These calculated values have been blurred a little, so none is exact

baddeleyite-type HfO2, complex of Al on the Hf site and interstitial H
functional: approximate HSE06
ε(2-/0) − Ev: 3.92 eV